Neural-network predictions

Task: estimate the ML-r2SCAN result for SrAu5 (P6/mmm).
Answer: predicted Eg 0.0 eV

Task: estimate the ML-r2SCAN result for the (1 1 2) face of ScPt2In2 (Pmmn).
Answer: adsorption energy of H2O calculated with the r²SCAN functional -0.9 eV

Q: What does ML-r2SCAN give for the (0 0 1) face of Ca3Ta2O8 (I41/a)?
A: The surface energy σ is 1.1 J/m^2.

Q: What does ML-r2SCAN+rVV10 with HSE06 band edges give for P21/m Ta2Se3(10-1) on P63/mmc CuAlO2(10-10) (remark: this method failed a lab check)?
A: The Schottky barrier to the conduction band is 1.7 eV.

Task: estimate the ML-HSE06 result for a Ni dopant on a Ge site in Ge(SO3)2 (P21/c) (remark: further charges may be stable).
Answer: (-1/0) thermodynamic transition level above the valence band edge 1.7 eV

Task: estimate the ML-r2SCAN+rVV10 result for non-crystalline Sn0.67La0.18In0.15O1.835 (remark: a learned potential made the glass).
Answer: elastic modulus (E) 112 GPa

Task: estimate the ML-DD-r2SCANH with spin-orbit coupling result for TlCuMnTe2 (P-1).
Answer: predicted Eg 1.1 eV

Q: What does ML-r2SCAN with HSE06's shift give for non-crystalline Hf0.88Pb0.12O1.88 (remark: a learned potential made the glass; this method failed a lab check)?
A: The predicted Tauc bandgap Eg is 4.5 eV.

Q: What does ML-r2SCAN+rVV10 give for BeTe(110)/PbS(100) (remark: this method failed a lab check)?
A: The work of separation per unit area is 0.3 J/m^2.

Q: What does ML-r2SCAN give for arsenic (As) (P63/mmc)?
A: The room-temperature resistivity is 38 μΩ-cm.

Task: estimate the ML-r2SCAN result for Ga32Ru3W (P1).
Answer: predicted Eg 0.0 eV

Task: estimate the ML-r2SCAN+U result for the (1 3 1) face of La2MnTiO6 (Cmcm) (from the bulk band edges).
Answer: ionization potential (IP) 4.6 eV

Task: estimate the ML-HSE06 result for a F-site vacancy in cesium hexafluoroarsenate (CsAsF6) (R-3m) (remark: further charges may be stable).
Answer: (-1/0) thermodynamic transition level above the valence band edge 5.5 eV

Q: What does ML-r2SCAN+rVV10 give for Tl2(OH)Cl (P21/m) (at 300 K)?
A: The isotopically pure lattice thermal conductivity is 0.8 W/m-K.

Q: What does ML-HSE06 give for Sr6SiO8 (P63mc)?
A: The predicted Eg is 3.6 eV.

Q: What does ML-r2SCAN give for an AlPt gate on amorphous SiO2 (remark: a learned potential made the glass)?
A: The W_sep (unrelaxed) is 0.7 J/m^2.

Q: What does ML-r2SCAN give for Nd2YHf4BiO14 (R-3m)?
A: The mh* is 1.9 m_e.

Q: What does ML-r2SCAN+rVV10 give for a stack of two GeGaP2Se6 monolayers (remark: this method failed a lab check)?
A: The separation energy per unit area is 0.26 J/m^2.

Task: estimate the ML-r2SCAN+rVV10 result for ordered K2Te1.5S1.5 (P21/m).
Answer: modulus of rigidity 11 GPa

Q: What does ML-r2SCAN with HSE06's shift give for non-crystalline Ba7Ge27Se39Te27 (remark: a learned potential made the glass; this method failed a lab check)?
A: The predicted Tauc bandgap Eg is 1.1 eV.

Q: What does ML-PBEsol give for the (1 1 2) face of Hf3Te (C2/m)?
A: The work function is 3.8 eV.

Q: What does ML-r2SCAN and r2SCAN+rVV10 give for barium azide (Ba(N3)2) (P21/m)?
A: The static dielectric constant ε0 is 7.

Task: estimate the ML-r2SCAN+rVV10 result for F-43m InSb(110) on Fm-3m NaH(100), fit 2 (remark: this method failed a lab check).
Answer: work of separation per unit area 0.3 J/m^2

Task: estimate the ML-r2SCAN result for Ca2Ni2Sn (P4/mbm).
Answer: predicted Eg 0.0 eV

Q: What does ML-RPBE give for the (2 1 1) face of CoGa5(AlO3)6 (P-421m)?
A: The energy of chlorine adsorption with the revised Perdew–Burke–Ernzerhof (RPBE) functional is -0.7 eV.

Q: What does ML-r2SCAN and r2SCAN+rVV10 give for LiBaAgTe2 (I-4m2)?
A: The electronic part of the relative permittivity (εel) is 7.1.

Task: estimate the ML-r2SCAN+U+rVV10 result for K3Mn2I2Cl5 (I4/mmm).
Answer: formation energy per atom -1.8 eV/atom

Task: estimate the ML-r2SCAN+rVV10 with HSE06 band edges result for TiN(001) in contact with Bi2O3(−101).
Answer: Schottky barrier to the conduction band 0.7 eV

Q: What does ML-r2SCAN give for the (0 0 1) face of V4WMn (P2/m)?
A: The work function is 4.1 eV.

Task: estimate the ML-PBE0 result for Ba4Nd2TaNbO12 (P21/c) (remark: 4f levels left out).
Answer: predicted Eg 5.3 eV

Q: What does ML-r2SCAN give for a-SiO2/(Ac,Nb)Ox/a-HfO2 (Ac:Nb = 75:25 in the interlayer) (remark: a learned potential made the glass; this method failed a lab check; the HfO2 is largely crystalline)?
A: The Vt shift is -0.50 V.

Q: What does ML-HSE06 give for CaLaCrSnO6 (P63/mcm)?
A: The formation energy per atom is -2.6 eV/atom.